Calculated results with some random noise added

| Crystal | Symmetry | System | Method | Remark | Result |
|---|---|---|---|---|---|
| monoclinic hafnium oxide | - | C_O-Ba_Hf associate | approximate HSE06 | the host may rearrange around Ba_Hf–C_O(+4); Ba_Hf–C_O(+4) may not be converged; the host may rearrange around C_O(+6); C_O(+6) may not be converged | binding energy (positive if they attract) (Ba_Hf(-2) + C_O(+6) → Ba_Hf–C_O(+4)) 4.21 eV |
| 4H-silicon carbide | P6_3mc | complex of vanadium on the Si site and B on the C site | approximate HSE06 | - | binding energy (positive if they attract) (B_C(-1) + vanadium_Si(+1) → B_C–vanadium_Si(0)) 1.24 eV |
| hexagonal gallium nitride | - | Si_Ga-C_N associate | approximate HSE06 | - | binding energy (positive if they attract) (C_N(-1) + Si_Ga(+1) → C_N–Si_Ga(0)) 0.7 eV |
| α-alumina | R-3c | N_O-F_O associate | approximate HSE06 | - | binding energy (positive if they attract) (F_O(-1) + N_O(-1) → F_O–N_O(-2)) -0.3 eV |